Surrogate-model predictions

Within ML-r2SCAN+rVV10, Na(110) on CaWO4(001) (scheelite structure) (remark: this method failed a lab check: a work of adhesion's change between two substrates) is found to have an ideal work of separation of 0.53 J m⁻².
Within ML-r2SCAN+rVV10, the PrOCl(001)/CuCrO2(1-102) interface is found to have an ideal work of separation of 0.54 J m⁻².